amorphous Ga0.09Si0.05Te0.42S0.44; ML-r²SCAN+D3 (remark: a learned potential made the glass); formation energy: -0.20 eV/atom
amorphous Ge0.2Si0.14Se0.66; ML-r²SCAN+D3 (remark: a learned potential made the glass); formation energy: -0.26 eV/atom